Estimated by a model fitted to DFT

We ran ML-predicted HSE06 on a H atom at an interstitial site beside Sn substituting for Si in 4H-SiC (remark: shallow levels aren't counted) and found that its thermodynamic +1/-1 level above the valence band is 1.81 eV.

When Bi on the Ge sublattice and interstitial Na side by side in germanium is calculated with ML-HSE06, the neutral complex dissociation energy is 0.08 eV.